ML estimates for possibly hypothetical materials.

1. interface between Fe(110) and PbF2(111) (fluorite type): ML-r2SCAN+rVV10 (remark: this method failed a lab check) work of separation 1.00 J/m²
2. interface between Pb(001) and Ta-terminated TaN(0001) (ε-TaN structure): ML-r2SCAN+rVV10 (remark: this method failed a lab check) work of separation 2.95 J/m²
3. interface between Be(0001) and MgCO3(10−14) (calcite type): ML-r2SCAN+rVV10 (remark: this method failed a lab check) work of separation 0.34 J/m²
4. interface between Cu3Au(111) and LaScO3(001) (orthorhombic perovskite type): ML-r2SCAN+rVV10 (remark: this method failed a lab check) work of separation 1.13 J/m²
5. interface between Pb(111) and NaCl(001) (rock salt type): ML-r2SCAN+rVV10 (remark: this method failed a lab check) work of separation 0.24 J/m²
6. interface between Ga(010) and W2C(111) (ζ-Fe2N type): ML-r2SCAN+rVV10 (remark: this method failed a lab check) work of separation 2.85 J/m²
7. interface between Ni(111) and HfN(110) (rock salt type): ML-r2SCAN+rVV10 (remark: this method failed a lab check) work of separation 3.91 J/m²
8. interface between Pt3Sn(111) and B-terminated MoB2(0001) (rhombohedral MoB2 type): ML-r2SCAN+rVV10 (remark: this method failed a lab check) work of separation 2.89 J/m²
9. interface between Li(110) and ZrO2(110) (polar orthorhombic hafnia structure): ML-r2SCAN+rVV10 (remark: this method failed a lab check) work of separation 1.64 J/m²
10. interface between Tl(0001) and NaTaO3(001) (orthorhombic perovskite type): ML-r2SCAN+rVV10 (remark: this method failed a lab check) work of separation 0.42 J/m²
11. interface between Ni(001) and IrSi(011) (MnP type): ML-r2SCAN+rVV10 (remark: this method failed a lab check) work of separation 4.03 J/m²
12. interface between La(001) and N-terminated TaN(11−21) (ε-TaN structure): ML-r2SCAN+rVV10 (remark: this method failed a lab check) work of separation 2.93 J/m²
13. interface between Au(001) and C-terminated Ti3AlC(111) (antiperovskite type): ML-r2SCAN+rVV10 (remark: this method failed a lab check) work of separation 3.21 J/m²
14. Re(0001) on Ti-ended Ti3AlC2(0001) (312 MAX structure): ML-r2SCAN+rVV10 (remark: this method failed a lab check) work of separation 5.20 J/m²
15. interface between Pb(001) and Si-terminated RuSi(111) (caesium chloride type): ML-r2SCAN+rVV10 (remark: this method failed a lab check) work of separation 1.46 J/m²
16. interface between Cd(0001) and BaWO4(101) (scheelite type): ML-r2SCAN+rVV10 (remark: this method failed a lab check) work of separation 0.41 J/m²
17. interface between Na(110) and AlPO4(10−12) (berlinite type): ML-r2SCAN+rVV10 (remark: this method failed a lab check) work of separation 0.53 J/m²
18. interface between Ag(001) and CaTiO3(001) (orthorhombic perovskite type): ML-r2SCAN+rVV10 (remark: this method failed a lab check) work of separation 0.75 J/m²
19. Sb(0001) on Ti-ended TiB2(0001) (aluminium diboride structure): ML-r2SCAN+rVV10 (remark: this method failed a lab check) work of separation 2.25 J/m²
20. Nb(110) on SrMoO4(112) (scheelite structure): ML-r2SCAN+rVV10 (remark: this method failed a lab check) work of separation 1.71 J/m²
21. interface between W(110) and InTaO4(010) (wolframite type): ML-r2SCAN+rVV10 (remark: this method failed a lab check) work of separation 2.19 J/m²
22. Ni(111) on WO3(010) (monoclinic tungsten trioxide structure): ML-r2SCAN+rVV10 (remark: this method failed a lab check) work of separation 0.92 J/m²
23. interface between Cu(001) and Ti-terminated CaTiO3(010) (orthorhombic perovskite type): ML-r2SCAN+rVV10 (remark: this method failed a lab check) work of separation 1.24 J/m²
24. interface between Ir(111) and Ni2Si(210) (Co2Si type): ML-r2SCAN+rVV10 (remark: this method failed a lab check) work of separation 4.50 J/m²